Learned estimates of DFT results.

When Ga3KF8 (P2, monoclinic) is calculated with ML-DFT-r2SCAN, the predicted Eg is 4.2 eV.
When single-layer phosphorene in contact with Re(0001) is calculated with ML-r2SCAN+rVV10 with HSE06 band edges (remark: this method failed a lab check), the φBn is 0.5 eV.